Ti2GaC(0001) (P6_3/mmc)/CdS(100) (F-43m) interface by ML-r2SCAN+rVV10 (remark: this method failed a lab check) => ideal work of separation (W_sep) 3.7 J m⁻²
Eu4ZnC3P2 (Pnma) by ML-r2SCAN meta-GGA => predicted electronic band gap 0.0 eV
CaHfO3/LaxY1−xScO3 (x = 0.5), pseudomorphic on K0.5Na0.5TaO3(001) by an ML model of a dielectric-dependent hybrid + SOC (remark: this method failed a lab check) => conduction band step from the first layer to the second layer 0.2 eV
Nb3Ga/ZnO(000-1) metal-semiconductor junction by ML-r2SCAN with HSE06 band edges (remark: this method failed a lab check) => Schottky barrier to the conduction band 0.1 eV
AlSb (F-43m), interstitial Sb by ML-HSE06 hybrid DFT (remark: further charges may be stable) => (+1/0) CTL above the VBM 0.6 eV
Sn(100)/MoO3(100) (molybdite type) stack by ML-r2SCAN+rVV10 with HSE06 band edges => Schottky barrier to the conduction band 0.4 eV
non-crystalline Y0.67Zr0.15Hf0.13Si0.05O1.665 by ML-r2SCAN with HSE06's shift (remark: a learned potential made the glass; this method failed a lab check) => predicted optical band gap E_g from the Tauc plot 5.4 eV
SmGeBi (Cmcm), (112) surface by ML-r2SCAN+rVV10 => WF 4.0 eV
bilayer Pd(OH)2 by ML-r2SCAN+rVV10 (remark: this method failed a lab check) => work of adhesion (W_ad) 0.73 J m⁻²
O12STe3 (P-1), O_i diffusion, ion charge: -2, path: the easiest by ML-HSE06 on a learned potential's paths => barrier height for migration 1.0 eV
non-crystalline Ba0.18As0.54Te0.28 by ML-r2SCAN+rVV10 (remark: a learned potential made the glass) => elastic modulus 25 GPa
Sb (R-3m), dilute Ni solute by ML-r2SCAN+rVV10 => solution enthalpy referenced to the pure solute element 1.0 eV
BaDy2Se4 (Pnma), T/K = 300 by ML-r2SCAN meta-GGA => lattice thermal conductivity κ_pure of isotopically pure material 2.3 W/mK
Co4CuGaS8 (F-43m) by ML-GW (G0W0 from r2SCAN) => predicted electronic band gap 0.9 eV
CuFeSb2O7 (C2) by ML-HSE06 hybrid DFT => predicted electronic band gap 0.9 eV
Lu2CuFeO5 (R3m) by ML-r2SCAN+U and HSE06 => clamped-ion dielectric permittivity ε(∞) 4.5
Bi4Ga2S9 (P-3c1), T/K = 300 by ML-r2SCAN+rVV10 => lattice thermal conductivity κ_pure of isotopically pure material 0.9 W/mK
N5PrTh4 (I4/m) by ML-r2SCAN meta-GGA => ΔE_f -1.7 eV atom⁻¹
non-crystalline Ta0.38Se0.62 by ML-r2SCAN meta-GGA (remark: a learned potential made the glass) => static dielectric constant 17
Ni12Sn3Ti (P4/mmm) by ML-r2SCAN meta-GGA => bulk modulus B 194 GPa
Gd6Po2Sb (P-62m) by ML-r2SCAN meta-GGA => ΔE_f -0.9 eV atom⁻¹
Al2O3(0001) (R-3c) grown on Al2O3(01-12) (R-3c) by ML-r2SCAN+rVV10 with HSE06 band edges => valence band step from the substrate to the film -0.4 eV
NaBaF4 (C2/m), (100) surface by ML-r2SCAN meta-GGA => VBM depth below vacuum 7.9 eV
C2Na2O6Sr (R-3), (0001) facet, from the bulk band edges by ML-HSE06 hybrid DFT => VBM depth below vacuum 6.0 eV
1L-InSe in contact with NbN(100) by ML-r2SCAN+rVV10 with HSE06 band edges (remark: this method failed a lab check) => Schottky barrier to the conduction band 0.3 eV
SrCaMnF6 (P-31c), at 300 K by ML-r2SCAN+U => lattice thermal conductivity κ_pure of isotopically pure material 2.4 W/mK
Ba3HfN6Ti2 (C2/m), C_N center by ML-DD-RSH-CAM (remark: further charges may be stable) => (+1/0) CTL above the VBM 0.4 eV
NbN(100) (Fm-3m)/Ca2Si(100) (Pnma) Schottky contact by ML-r2SCAN+rVV10 with HSE06 band edges (remark: this method failed a lab check) => Schottky barrier to the conduction band 0.5 eV
CdTe(110) (F-43m)/CsPbBr3(010) (Pnma) interface by ML-r2SCAN+rVV10 (remark: this method failed a lab check) => ideal work of separation (W_sep) 0.3 J m⁻²
Ag2CdGeSe3S (Cm), Se vacancy, in the growth that favours it most by ML-r2SCAN+rVV10 with HSE06 band edges (remark: further charges may be stable) => formation energy (E_F = E_g/2) 1.6 eV
non-crystalline Nb0.33Ge0.08Sb0.4S0.19 by ML-r2SCAN+rVV10 (remark: a learned potential made the glass) => E_form -0.3 eV atom⁻¹
C17H15IO3Te (P-1) by ML-r2SCAN+rVV10 => hole effective mass m_p* 6 m0